Task: estimate the ML-DFT-HSE06 result for MgP2O6 (space group P-1, triclinic).
Answer: estimated band gap 7.53 eV

Q: What does ML-DFT-r2SCAN give for the (100) surface of Ba2ZnGe2OS6 (space group P-421m) (from the bulk band edges)?
A: The ionization potential is 6.56 eV.

Task: estimate the ML-r2SCAN+rVV10 result for ZnZrF6·4H2O (space group P2_1/c, monoclinic).
Answer: shear modulus 18.7 GPa

Q: What does ML-r2SCAN+rVV10 with HSE06 band edges give for In on Ni's site in NiB48As8 (space group Cm) (in the growth that favours it most) (remark: further charges may be stable)?
A: The formation energy with Fermi level in mid gap is 3.05 eV.

Q: What does ML-r2SCAN+rVV10 give for Zr3Mn2Se8 (space group C2/m, monoclinic)?
A: The bulk modulus is 49.3 GPa.

Q: What does ML-r2SCAN+rVV10 give for the interface between Pd (111) and Ti-ended Ti3AlC2 (0001) (312 MAX type) (remark: this method failed a lab check)?
A: The work of separation is 5.63 J/m².

Q: What does ML-DFT-r2SCAN give for Mn4Pd3Zn (space group I-4m2)?
A: The plasma frequency is 2.91 eV.

Q: What does ML-HSE06 + spin-orbit coupling give for the junction between In0.4375Al0.5625As and InAs0.125P0.875 (substrate: In0.25Al0.75As(001)) (remark: this method failed a lab check)?
A: The electron barrier from the first layer into the second is -0.42 eV.

Q: What does ML-r2SCAN+rVV10 with HSE06 band edges give for the tetragonal Pt2Si (101)/cubic Rb2PtCl6 (111) interface (remark: this method failed a lab check)?
A: The electron barrier is 0.59 eV.

Task: estimate the ML-r2SCAN+rVV10 result for the monolayer HfS2/Fe (100) interface.
Answer: unrelaxed work of separation 1.85 J/m²

Q: What does ML-r2SCAN+rVV10 give for a (0001)-oriented surface of BiPt2 (space group P6_3/mmc, hexagonal)?
A: The surface energy is 0.99 J/m².

Q: What does ML-DFT-r2SCAN give for OsTi (space group P-6m2, hexagonal)?
A: The bulk modulus is 256 GPa.

Q: What does ML-DFT-HSE06 give for a (11-2)-oriented surface of W2YLiO8 (space group C2/c, monoclinic) (from the bulk band edges)?
A: The ionization potential is 8.80 eV.

Task: estimate the ML-DFT-r2SCAN result for FeMg6Sr2Si2N9 (space group P-1, triclinic) (remark: without LO-TO splitting).
Answer: highest zone-center phonon frequency 883 cm⁻¹

Q: What does ML-DFT-PBEsol give for Ag2MnC2 (space group P4/mbm, tetragonal)?
A: The formation energy is 0.26 eV per atom.

Q: What does ML-r2SCAN with HSE06 band edges give for the O-terminated diamond (111)–Mo interface (remark: this method failed a lab check)?
A: The electron barrier is 3.30 eV.

Task: estimate the ML-DFT-r2SCAN result for BiHgSb (space group Im-3m, cubic).
Answer: resistivity at 300 K 24.5 μΩ cm

Q: What does ML-DFT-r2SCAN give for a (010)-oriented surface of Cs9GeO (space group Cmmm, orthorhombic)?
A: The work function is 1.87 eV.

Q: What does ML-DFT-r2SCAN give for amorphous SiO2/HfO2 with an oxide layer of 50% Ce and 50% Na (remark: a learned potential made the glass; this method failed a lab check; the HfO2 is largely crystalline)?
A: The threshold shift is -0.973 V.

Task: estimate the ML-DFT-r2SCAN result for Ba4GdMn3O12 (space group Pnn2).
Answer: formation energy -2.71 eV per atom

Task: estimate the ML-HSE06 + spin-orbit coupling result for the junction between Cd0.25Mg0.75S0.875Se0.125 and Zn0.6875Cd0.3125S (substrate: GaAs(001)) (remark: this method failed a lab check).
Answer: hole barrier from the first layer into the second -0.53 eV

Q: What does ML-r2SCAN+rVV10 give for the monolayer α-In2Se3 (tetrahedral In down)/Y (0001) interface?
A: The unrelaxed work of separation is 5.78 J/m².

Task: estimate the ML-DFT-r2SCAN result for PdW/ZrO2 (remark: a learned potential made the glass).
Answer: unrelaxed work of separation 1.67 J/m²

Task: estimate the ML-r2SCAN+rVV10 result for amorphous B0.63La0.37Ox (remark: a learned potential made the glass).
Answer: density 4.29 g/cm³

Task: estimate the ML-r2SCAN+rVV10 result for amorphous S0.43Al0.28Te0.15Sb0.14 (remark: a learned potential made the glass).
Answer: density 3.66 g/cm³

Q: What does ML-HSE06 + spin-orbit coupling give for Ga0.3125Al0.6875N/In0.25Al0.75N on Al0.4375Ga0.5625N(0001) (remark: this method failed a lab check)?
A: The hole barrier from the first layer into the second is -0.34 eV.

Q: What does ML-G0W0 with spin-orbit coupling give for ScDy2H3S3 (space group C2/c, monoclinic) (remark: 4f levels left out)?
A: The estimated band gap is 2.69 eV.

Task: estimate the ML-DFT-r2SCAN result for GaZnTi4C2 (space group P-6m2, hexagonal).
Answer: formation energy -0.72 eV per atom

Q: What does ML-DFT-r2SCAN give for a stack with a mixed oxide of gadolinium (75%) and titanium (25%) between amorphous SiO2 and amorphous HfO2 (remark: a learned potential made the glass; this method failed a lab check; the HfO2 is largely crystalline)?
A: The threshold shift is -0.322 V.

Q: What does ML-DFT-r2SCAN give for amorphous Sc0.48Si0.34Al0.18O1.67 (remark: a learned potential made the glass)?
A: The formation energy is -3.30 eV/atom.

Q: What does ML-DFT-r2SCAN give for BeNb/HfO2, with 2 O/nm² at the interface (remark: a learned potential made the glass)?
A: The unrelaxed work of separation is 3.34 J/m².

Task: estimate the ML-DD-RSH-CAM result for an In-on-Cd substitution in Cd3MgSe4 (space group P-43m, cubic) (remark: further charges may be stable).
Answer: transition level above valence band (+1/0) 2.64 eV